According to ML-r2SCAN with hybrid band edges, a-Dy$_{0.8}$Si$_{0.2}$O$_{1.6}$ on 4H-SiC (remark: a learned potential made the glass; this method failed a lab check; 4f levels left out) has an electron tunneling barrier of 0.64 eV.
At the ML-r2SCAN+rVV10 level, the As(0001)/1L MoS$_2$ contact shows an unrelaxed interfacial cleavage energy of 0.28 J/m2.
According to ML-r2SCAN+rVV10, Rh(001) bonded to TaN(110) (rock salt structure) (remark: this method failed a lab check) has a W$_{sep}$ of 5.00 J/m2.
At the ML-r2SCAN with HSE06's shift level, amorphous germanium-silicon-tellurium-selenium (7 at.% Ge, 9 at.% Si, 39 at.% Te and 45 at.% Se) (remark: a learned potential made the glass; this method failed a lab check) shows an estimated optical band gap (Tauc) of 0.96 eV.
According to ML-r2SCAN meta-GGA, the Mg_Zn–Zn_Mg double antisite in orthorhombic ZnMg$_3$O$_4$ [Cmmm, No. 65] (charge: 0) has a close anti-site pair energy of -0.07 eV.
According to ML-r2SCAN+rVV10 with HSE06 band edges, a holmium dopant on a copper site in CdCu2GeSe2Te2 [Fmm2] (remark: further charges may be stable; 4f levels left out) has a donor level (+/0) above E$_v$ of 0.57 eV.
At the ML-r2SCAN+rVV10 level, the (100) surface of Ag3Mo2PSe4S4 [Pnma] shows a valence band maximum below the vacuum level of 5.36 eV.
At the ML-r2SCAN+rVV10 level, a film of SiS$_2$(010) on Cu$_2$GeTe$_3$(010) (remark: this method failed a lab check) shows a W$_{sep}$ of 0.14 J/m2.
At the ML-r2SCAN meta-GGA level, Zn2TiO4 [Fd-3m] (remark: without LO-TO splitting) shows a top zone-centre optical mode of 771 cm^-1.
At the ML model of an optimally tuned hybrid with spin-orbit coupling level, tetragonal SnAl$_2$Te [I$\bar{4}$2d, No. 122] shows an estimated bandgap energy of 1.46 eV.
According to ML-r2SCAN meta-GGA, the La$_3$Sb/a-ZrO$_2$ interface, with 7 O/nm² at the interface (remark: a learned potential made the glass; this method failed a lab check) has a WF_eff of 3.53 eV.
According to ML-r2SCAN meta-GGA, amorphous Al/Zn-doped SnO$_2$ (20 cation % Al and 3 cation % Zn) (remark: a learned potential made the glass) has a DC dielectric constant of 13.7.
At the ML-r2SCAN with HSE06 band edges level, the GaN(0001)/LaPd$_5$ interface (remark: this method failed a lab check) shows a Schottky barrier Φ$_n$ of 0.97 eV.
According to ML-GGA-PBEsol, a (101)-oriented surface of tetragonal Ga$_3$Zn$_6$VTi$_8$Sr$_3$Ge$_5$ [P4/mmm, No. 123] has a vacuum work function of 3.74 eV.
According to an ML model of a dielectric-dependent hybrid with spin–orbit coupling, β-Al$_{0.25}$In$_{0.5}$Ga$_{1.25}$O$_3$/β-Al$_{0.75}$In$_{0.5}$Ga$_{0.75}$O$_3$, pseudomorphic on β-Al$_{0.25}$Ga$_{1.75}$O$_3$(010) (remark: this method failed a lab check) has a ΔE$_c$ (β-Al$_{0.75}$In$_{0.5}$Ga$_{0.75}$O$_3$ relative to β-Al$_{0.25}$In$_{0.5}$Ga$_{1.25}$O$_3$) of 0.27 eV.
According to ML-r2SCAN+rVV10, monoclinic Cu$_2$K$_3$MnO$_2$ [Pm, No. 6] has a m$_h$ of 4.1 m_0.